Learned estimates of DFT results.

Ba2In5P5 (Pnma), C on P's site by ML-HSE (remark: further charges may be stable) → transition level above valence band (0/-1) 0.02 eV
Mg$_3$Ni on top of silica by ML-r²SCAN (remark: a learned potential made the glass; this method failed a lab check) → effective work function 3.31 eV
sillenite-type Bi$_{12}$TiO$_{20}$ by ML-r²SCANh → static dielectric constant 45.8
LiSc2Tl3CrSbS8 (Cm) by ML-r²SCAN → electron effective mass 0.99 m_e
C$_{13}$H$_{10}$Cl$_2$N$_2$O (C2/c) by ML-r²SCAN+rVV10 → formation energy -0.10 eV/atom
Mn3YBa2O8 (P4/mmm) by ML-r²SCAN+U → estimated band gap 0.00 eV
(0001)-oriented Ba$_3$Sn$_3$Bi$_4$ surface (R$\bar{3}$m) by ML-r²SCAN → surface energy 0.30 J/m2
Nb$_4$InBi$_3$O$_{16}$ (C222$_1$), niobium antisite on the indium site by ML-HSE (remark: further charges may be stable) → transition level above valence band (+1/0) 3.41 eV
monolayer ZrS2 on VSe2 by ML-r²SCAN+rVV10 with HSE06 band edges (remark: this method failed a lab check) → electron barrier 0.34 eV
osmium(0001) deposited on boron arsenide (110) by ML-r²SCAN+rVV10 (remark: this method failed a lab check) → work of separation 2.96 J/m²
(1 0 0)-oriented HfSiAg$_2$Te$_2$SeS$_3$ surface (P$\bar{1}$) by ML-r²SCAN → ionization potential 5.27 eV
Bi$_5$NO$_{10}$ (Cm) by ML-r²SCANh → electronic permittivity 4.62